These calculated values have been blurred a little, so none is exact

## ferroelectric orthorhombic HfO2, Al_Hf-F_O complex
approximate HSE06 results
remark: the host may rearrange around Al_Hf–F_O(+2)
ε(+2/+1) above the valence band maximum: -0.41 eV

## wurtzite GaN in P63mc, P on N's site next to a vacancy of Ga
approximate HSE06 results
remark: P_N–v_Ga can rearrange into a lower defect
transition level above valence band (-2/-3): 2.75 eV

## alpha-quartz SiO2, complex of a single H interstitial and interstitial H at nearest-neighbour separation
approximate HSE06 results
remark: H_i–H_i(+2) is lower with its parts further apart
transition level above valence band (+2/0): 2.09 eV

## SiC, interstitial La atoms, q = +3, 4H
approximate r2SCAN results
rate-limiting migration barrier (within the (0 0 1) plane): 2.88 eV

## monoclinic ZrO2, Ca on Zr's site next to Ga on Zr's site
approximate HSE06 results
remark: the host may rearrange around Ca_Zr–Ga_Zr(+1); a lower state of Ca_Zr–Ga_Zr(+1) may be missing; the host may rearrange around Ca_Zr–Ga_Zr(0)
transition level above valence band (+1/0): 0.68 eV

## α-Al2O3, first-neighbour pair formed by the C_O substitutional defect and Zr at a site normally held by Al
approximate HSE06 results
remark: C_O–Zr_Al(+4) may not be converged; the host may rearrange around C_O–Zr_Al(+4)
binding energy (attraction positive) for C_O(+3) + Zr_Al(+1) → C_O–Zr_Al(+4): -1.12 eV

## β-Ga2O3 in C2/m, N_O-Si_Ga pair
approximate HSE06 results
defect-pair binding energy for N_O(-1) + Si_Ga(+1) → N_O–Si_Ga(0): 0.47 eV

## zinc-blende ZnS, Cl on S's site next to Na on Zn's site
approximate HSE06 results
binding energy with pair and constituents neutral: 4.47 eV

## In2O3 in Ia-3, La_In + V_In complex in the -3 charge state, bixbyite
approximate r2SCAN results
long-range migration barrier (in all three dimensions): 2.36 eV